{"compound": "NiAl(110)/CdF2(111) interface", "method": "ML-r2SCAN+rVV10 with HSE06 band edges", "φBn [eV]": 0.18}